{"compound": "Sr3SiSb2IrPt", "space_group": "Cm", "method": "ML-r2SCAN+rVV10", "formation energy with spin-orbit coupling [eV/atom]": -0.91}
{"compound": "TiCa2ON2", "space_group": "Cmc21", "method": "ML-r²SCAN", "strongest infrared line's intensity [km/mol]": 1655}